Estimates, from a fitted model

Columns: ML-estimated C44 [gigapascals]; ML-estimated indentation hardness [GPa]; ML-estimated enthalpy of formation [eV/atom]
HfV3P3W2O23 | 31.7, 5.7, -2.47
TbAlCo | 51, 5.8, -0.45
Zr$_{0.8}$Ti$_{0.2}$Cl$_2$ (R3m) | 17.0, 3.43, -1.91
Mo$_3$Sb$_{5.6}$Te$_{1.4}$ | 74, 4.31, -0.16
CdS$_{0.95}$O$_{0.05}$ | 15.0, 1.29, -0.78
Nd$_2$H$_3$I | 27.2, 3.61, -0.96
Ni$_2$Mn$_{0.92}$Fe$_{0.08}$Ga | 108, 2.93, -0.31
La$_{1.8}$Ba$_{0.2}$CuN$_4$ | 53, 6.9, -0.86
YNi$_2$O$_2$C | 55, 9.1, -1.53
LaV | 14.7, 1.61, 0.11
Re$_{0.07}$Rh$_{0.93}$ | 175, 1.81, -0.01
Sr2IrH6 | 28.9, 2.55, -0.63
NaYbCl4 | 11.0, 1.02, -2.42
Cs$_3$CeBr$_6$ | 4.88, 0.64, -2.17
Nd0.7Sc0.3 | 18.8, 0.60, -0.06
LaHg$_3$ | 21.6, 1.38, -0.49
HoRh$_2$B$_2$Si | 74, 11.4, -0.80
Ce$_6$Si$_5$ | 33.8, 4.47, -0.77
Ca$_{0.32}$Ba$_{3.68}$As$_{2.6}$ | 16.5, 1.87, -1.25
Ti$_{0.26}$V$_{0.74}$ | 38.6, 3.74, -0.03
F2 | 1.66, 0.52, -0.22
Ca3Cu2Fe2O5S2 | 49.2, 4.34, -2.01
Ti$_2$Er$_2$S$_7$ | 38.0, 3.33, -1.84
SbSe$_3$Tl$_3$ | 8.5, 0.58, -0.35